Properties predicted by machine learning for materials that may not exist.

La (001)/zircon-type YVO$_{4}$ (110) interface
functional: ML-r2SCAN+rVV10
remark: this method failed a lab check
interfacial work of separation: 1.78 J/m²

Ge$_{22}$Se$_{28}$O$_{50}$ glass
functional: ML-r2SCAN+rVV10
remark: a learned potential made the glass
Young's modulus: 28.9 GPa

ordered CaZr$_{0.5}$Ti$_{0.5}$O$_{3}$ in P2$_{1}$/c
functional: ML-DFT (r2SCAN)
low-frequency dielectric constant: 60.3

monolayer MoSi2N4 on HfN(100)
functional: ML-r2SCAN+rVV10 with HSE06 band edges
remark: this method failed a lab check
barrier height Φ$_{Bn}$: -0.15 eV